| Compound | Space group | Case | Functional | Remark | Result |
|---|---|---|---|---|---|
| FeLi₂O₁₀ScSi₃ | C2/m, No. 12 | - | ML-r2SCAN meta-GGA | - | incompressibility 115 GPa |
| TbYbS3 | Cmcm | - | ML-r2SCAN+rVV10 | 4f levels left out | predicted band gap Eg 0.00 eV |
| Br₈In₃K₃Pb | R3̄m, No. 166 | - | ML-r2SCAN+rVV10 | - | predicted band gap Eg 2.92 eV |
| TiN (001)/B-type pentoxide-structured Nb₂O₅ (100) stack | - | - | ML-r2SCAN+rVV10 with HSE06 band edges | - | Schottky barrier height for electrons 0.38 eV |
| MoZn in contact with amorphous SiO₂ | - | - | ML-r2SCAN meta-GGA | a learned potential made the glass | ideal work of separation with unrelaxed surfaces 0.39 J/m^2 |
| Ru/H-terminated diamond (001) | - | - | ML-r2SCAN meta-GGA | - | γ_int 3.36 J/m^2 |
| FeRh₆ | C2/m, No. 12 | - | ML-r2SCAN meta-GGA | - | incompressibility 258 GPa |
| bismuth magnesium titanate (Bi₂MgTiO₆) | P2₁/c, No. 14 | (100) face | ML-BEEF-vdW, on RPBE's structures | - | BEEF-vdW oxygen adsorption energy E_ads 2.19 eV |
| SrSnO₃/YInO₃ on a (001) PbHfO₃ substrate | - | - | an ML model of a dielectric-dependent hybrid with spin–orbit coupling | this method failed a lab check | CBO (YInO₃ relative to SrSnO₃) 1.32 eV |
| AlAs₃In₂ | C222₁, No. 20 | 300 K | ML-r2SCAN+rVV10 | - | kL (no isotope scattering) 14.4 W/m-K |
| Ba₂O₅Rb₆ | P1̄, No. 2 | - | ML-r2SCAN meta-GGA | - | effective mass (holes) 7.6 mₑ |
| Cd (0001)–1L Bi₂Te₃ interface | - | - | ML-r2SCAN+rVV10 with HSE06 band edges | this method failed a lab check | Schottky barrier height for electrons -0.80 eV |
| Fm-3m Al(110) on Fd-3m ZnGa2O4(100) | - | - | ML-r2SCAN+rVV10 | this method failed a lab check | work per unit area to separate the interface into two free surfaces 2.62 J/m^2 |
| amorphous Te18Se82 | - | - | ML-r2SCAN+rVV10 | a learned potential made the glass | formation energy 0.10 eV per atom |
| Si5Se6 | P-1 | - | ML-r2SCAN meta-GGA | without LO-TO splitting | maximum zone-center phonon frequency (no LO-TO splitting) 528 1/cm |
| tetragonal TlInSe₂ (100)/cubic Rb₂PtCl₆ (111) stack | - | - | ML-r2SCAN+rVV10 with HSE06 band edges | - | VBO (TlInSe₂ relative to Rb₂PtCl₆) 1.96 eV |